ML-r²SCAN+rVV10 predicts that Ag2B4Ba6HfO15 in #156 has a bulk modulus B0 of 85 GPa.
ML-r²SCAN+rVV10 with HSE06 band edges predicts that Pb(111) on MgF2(110) (rutile structure) has an Ec − EF at the interface of 2.27 eV.